BaSr3CN4 (Pmmm), (102) surface plane, from the bulk band edges by ML-r2SCAN → ionization energy 2.04 eV
TeS2 (C2/m), (100) surface plane, from the bulk band edges by ML-HSE06 → ionization energy 5.69 eV
AuInS2 (P63/mmc), (10-10) surface, from the bulk band edges by ML-HSE06 → ionization energy 6.38 eV
Mg(H2PO2)2 (C2/c), (110) surface plane, from the bulk band edges by ML-r2SCAN+rVV10 → ionization energy 7.37 eV
CuO (P3221), (10-12) surface plane, from the bulk band edges by ML-r2SCAN+rVV10 → ionization energy 5.61 eV
Ba3Bi2O6 (P-1), (011) surface plane, from the bulk band edges by ML-r2SCAN → ionization energy 4.14 eV
BeS2O5 (C2/c), (11-1) surface plane, from the bulk band edges by ML-r2SCAN → ionization energy 6.98 eV
US4Cl5 (P-1), (001) surface plane, from the bulk band edges by ML-r2SCAN+rVV10 → ionization energy 6.34 eV
Cs2RbPaS4 (P2/m), (111) surface plane, from the bulk band edges by ML-HSE06 → ionization energy 4.60 eV
TiTl4Cd3F12 (I4/mmm), (301) surface plane, from the bulk band edges by ML-r2SCAN → ionization energy 4.71 eV
Mn3(AsO4)2 (P21/c), (10-4) surface, from the bulk band edges by ML-HSE06 → ionization energy 7.34 eV
CaCo(CO3)2 (R-3), (10-14) surface plane, from the bulk band edges by ML-HSE06 → ionization energy 6.93 eV
Pt2AsP3 (P21), (10-2) surface plane, from the bulk band edges by ML-r2SCAN → ionization energy 5.35 eV
Ba10Nb3Tl5Sb2O30 (C2/c), (22-1) surface plane, from the bulk band edges by ML-r2SCAN → ionization energy 5.69 eV
Zn2Ge2As3Sb (C2), (100) surface plane, from the bulk band edges by ML-r2SCAN+rVV10 → ionization energy 4.81 eV
In2SiSe (I-42d), (110) surface plane, from the bulk band edges by ML-r2SCAN → ionization energy 5.17 eV
LiGe3SbTe5 (R3m), (11-20) surface, from the bulk band edges by ML-HSE06 → ionization energy 4.94 eV
RbSb2 (C2/m), (100) surface plane, from the bulk band edges by ML-r2SCAN+rVV10 → ionization energy 2.71 eV
CaMg14CrO16 (Pmmm), (101) surface plane, from the bulk band edges by ML-HSE06 → ionization energy 3.05 eV
Ag2CdSnTe4 (I-42m), (001) surface plane, from the bulk band edges by ML-r2SCAN+rVV10 → ionization energy 4.90 eV
Ca5TeSe4 (I4/m), (110) surface plane, from the bulk band edges by ML-HSE06 → ionization energy 4.97 eV
In2AlAs3 (I-4m2), (101) surface plane, from the bulk band edges by ML-HSE06 → ionization energy 5.19 eV
Sb2TeSe2 (C2/m), (201) surface plane, from the bulk band edges by ML-r2SCAN+rVV10 → ionization energy 5.06 eV
NaZn2AlO4 (Pmn21), (010) surface, from the bulk band edges by ML-HSE06 → ionization energy 6.98 eV
K7Ta8AlGe8O41 (C2/c), (110) surface plane, from the bulk band edges by ML-r2SCAN → ionization energy 7.02 eV
BaZrS3 (Pnma), (001) surface plane, from the bulk band edges by ML-HSE06 → ionization energy 6.57 eV
RbSbS3 (P21), (100) surface plane, from the bulk band edges by ML-HSE06 → ionization energy 5.79 eV
Ca5P8 (C2/m), (10-1) surface plane, from the bulk band edges by ML-HSE06 → ionization energy 4.65 eV
RaZr3O7 (P21/m), (001) surface, from the bulk band edges by ML-r2SCAN → ionization energy 5.87 eV
Ba3PdS2 (Immm), (010) surface plane, from the bulk band edges by ML-r2SCAN+rVV10 → ionization energy 3.83 eV
BaLa2MnS5 (I4/mcm), (112) surface plane, from the bulk band edges by ML-r2SCAN → ionization energy 5.23 eV
MnAs3O9 (C2221), (061) surface, from the bulk band edges by ML-HSE06 → ionization energy 9.58 eV